Output of a DFT surrogate for materials that may not exist (not calculations):

* Ag1 Pu1 S4 Ti1(110) surface (space group Imma): an ML model of the study of adsorption in HSE06+D4 (starting from r2SCAN's structures) adsorption energy of Cl by HSE06+D4 -0.63 eV